{"compound": "a-La₃₁.₉Ti₅Nb₁.₅O₆₁.₆", "method": "ML-r2SCAN", "remark": "a learned potential made the glass", "static dielectric constant": 25.8}
{"compound": "a-Ta₁₁.₉W₉.₃Te₇.₁O₇₁.₈", "method": "ML-r2SCAN", "remark": "a learned potential made the glass", "static dielectric constant": 17.5}
{"compound": "a-GeSiS (atomic ratio Ge:Si:S = 23:18:59)", "method": "ML-r2SCAN", "remark": "a learned potential made the glass", "static dielectric constant": 8.6}
{"compound": "a-Si₂₀.₅Bi₁₅.₄O₆₄.₁", "method": "ML-r2SCAN", "remark": "a learned potential made the glass", "static dielectric constant": 11.3}
{"compound": "a-Te₂₀.₇Zr₆.₂Nb₅.₅O₆₇.₆", "method": "ML-r2SCAN", "remark": "a learned potential made the glass", "static dielectric constant": 21.4}
{"compound": "a-B–Te–Si–O–N (22.2 at.% B, 10.7 at.% Te, 6.7 at.% Si, 44.7 at.% O and 15.7 at.% N)", "method": "ML-r2SCAN", "remark": "a learned potential made the glass", "static dielectric constant": 7.7}
{"compound": "amorphous Ge67Ti33 oxide", "method": "ML-r2SCAN", "remark": "a learned potential made the glass", "static dielectric constant": 9.0}
{"compound": "a-InSiAsTe (atomic ratio In:Si:As:Te = 36:7:9:48)", "method": "ML-r2SCAN", "remark": "a learned potential made the glass", "static dielectric constant": 21.3}
{"compound": "a-Si–Zr–Al–O–N (30.7 at.% Si, 3.7 at.% Zr, 3 at.% Al, 40.6 at.% O and 21.9 at.% N)", "method": "ML-r2SCAN", "remark": "a learned potential made the glass", "static dielectric constant": 6.94}
{"compound": "a-Si–Ba–Zr–O–N (24.8 at.% Si, 9.9 at.% Ba, 3.4 at.% Zr, 53.3 at.% O and 8.7 at.% N)", "method": "ML-r2SCAN", "remark": "a learned potential made the glass", "static dielectric constant": 9.2}
{"compound": "amorphous Al36Ti31N20Hf13 oxide", "method": "ML-r2SCAN", "remark": "a learned potential made the glass", "static dielectric constant": 15.6}
{"compound": "a-Hf₂₄.₆Sc₄.₈Si₄.₈O₆₅.₉", "method": "ML-r2SCAN", "remark": "a learned potential made the glass", "static dielectric constant": 16.5}
{"compound": "a-Si₁₅.₃Sn₁₅Zn₄.₅O₆₅.₂", "method": "ML-r2SCAN", "remark": "a learned potential made the glass", "static dielectric constant": 8.8}
{"compound": "amorphous Ta56Zr44 oxide", "method": "ML-r2SCAN", "remark": "a learned potential made the glass", "static dielectric constant": 20.8}
{"compound": "amorphous Al56Si26Hf18 oxynitride with 36% N", "method": "ML-r2SCAN", "remark": "a learned potential made the glass", "static dielectric constant": 10.7}
{"compound": "a-Si₂₆Hf₅Ge₂.₃O₆₆.₇", "method": "ML-r2SCAN", "remark": "a learned potential made the glass", "static dielectric constant": 5.01}
{"compound": "a-GeSiAsS (atomic ratio Ge:Si:As:S = 25:15:12:48)", "method": "ML-r2SCAN", "remark": "a learned potential made the glass", "static dielectric constant": 10.4}
{"compound": "a-AlCH (atomic ratio Al:C:H = 16:44:40, density 2.298 g/cm³)", "method": "ML-r2SCAN", "remark": "a learned potential made the glass", "static dielectric constant": 8.9}
{"compound": "a-Hf₂₃.₂Te₅Zr₃.₇La₁.₇O₆₆.₄", "method": "ML-r2SCAN", "remark": "a learned potential made the glass", "static dielectric constant": 19.3}
{"compound": "a-GeSiTe (atomic ratio Ge:Si:Te = 9:27:64)", "method": "ML-r2SCAN", "remark": "a learned potential made the glass", "static dielectric constant": 12.3}
{"compound": "a-Al₂₉.₄Hf₈.₈O₆₁.₈", "method": "ML-r2SCAN", "remark": "a learned potential made the glass", "static dielectric constant": 11.0}
{"compound": "a-Zr₁₆.₈Bi₁₃.₉Ti₅O₆₄.₃", "method": "ML-r2SCAN", "remark": "a learned potential made the glass", "static dielectric constant": 25.7}
{"compound": "amorphous Sn73In17Ga7Co3 oxide", "method": "ML-r2SCAN", "remark": "a learned potential made the glass", "static dielectric constant": 14.7}
{"compound": "a-Si₂₄.₆B₅.₆La₄.₉O₆₄.₉", "method": "ML-r2SCAN", "remark": "a learned potential made the glass", "static dielectric constant": 5.97}
{"compound": "a-AgInSbSe (atomic ratio Ag:In:Sb:Se = 10:8:18:64)", "method": "ML-r2SCAN", "remark": "a learned potential made the glass", "static dielectric constant": 23.3}
{"compound": "a-La–Zr–Ca–O–N (23.1 at.% La, 10.9 at.% Zr, 8 at.% Ca, 44.6 at.% O and 13.3 at.% N)", "method": "ML-r2SCAN", "remark": "a learned potential made the glass", "static dielectric constant": 24.5}
{"compound": "amorphous Al70Ag15Ca15 oxide", "method": "ML-r2SCAN", "remark": "a learned potential made the glass", "static dielectric constant": 9.8}
{"compound": "a-CrSbTe (atomic ratio Cr:Sb:Te = 62:15:23)", "method": "ML-r2SCAN", "remark": "a learned potential made the glass", "static dielectric constant": 18.6}
{"compound": "amorphous Ge10S90", "method": "ML-r2SCAN", "remark": "a learned potential made the glass", "static dielectric constant": 4.88}
{"compound": "amorphous Zn61Si25In14 oxide", "method": "ML-r2SCAN", "remark": "a learned potential made the glass", "static dielectric constant": 10.6}
{"compound": "a-Ta₁₅.₃Ga₁₂.₂La₆.₄O₆₆.₁", "method": "ML-r2SCAN", "remark": "a learned potential made the glass", "static dielectric constant": 16.5}
{"compound": "a-Si–Al–O–N (25.4 at.% Si, 10.9 at.% Al, 56.7 at.% O and 7 at.% N)", "method": "ML-r2SCAN", "remark": "a learned potential made the glass", "static dielectric constant": 5.27}